Output of a DFT surrogate for possibly hypothetical materials:

[ML-r2SCAN meta-GGA] La₉ScFe₄S₂₁ (R3): bulk modulus = 64 GPa
[an ML model of a dielectric-dependent hybrid with spin–orbit coupling] K₀.₅Na₀.₅NbO₃/LaScO₃ heterostructure (substrate: KTa₀.₂₅Sb₀.₇₅O₃(001)) (remark: this method failed a lab check): valence band offset ΔE_v (positive if lower in LaScO₃) = 0.02 eV
[ML-HSE06 on a learned potential's paths] NaLiInGaO₄ (P1̄), vacancy-mediated O self-diffusion, ion charge: -2, path: the easiest: E_m = 0.85 eV
[ML-r2SCAN meta-GGA] PIn7Sb2Se6 (C2): rigidity modulus = 16.6 GPa
[ML-HSE06 hybrid DFT] Ba₄AlNp₃O₁₂ (C2/m): estimated E_gap = 2.59 eV
[ML-r2SCAN+rVV10] Cs2Mg5SnSe8 (C2/c), temperature: 300: direction-averaged phonon thermal conductivity of the isotopically pure crystal at room temperature from the Boltzmann transport equation with r2SCAN = 0.75 W m-1 K-1
[ML-r2SCAN+rVV10] interface between Ir (111) and MgWO₄ (010) (remark: this method failed a lab check): W_sep = 0.82 J m-2
[ML-r2SCAN meta-GGA] Ca₂Co₂Si₂C (C2/m): bulk modulus = 90 GPa
[ML-r2SCAN meta-GGA] MgAlAg₁₉Pt₁₂ (I4/mmm): electrical resistivity at 300 K = 5.5 micro-ohm cm
[ML-r2SCAN+rVV10] Tl₄CeSe₄ (C2/m): formation energy from the elements = -0.93 eV/atom
[ML-r2SCAN meta-GGA] YPd₆P₄ (P6̄m2), (202̄1) surface plane: H adsorption energy (r2SCAN) = -0.42 eV
[ML-HSE06 hybrid DFT] CaIrO₄ (P2₁): estimated E_gap = 1.16 eV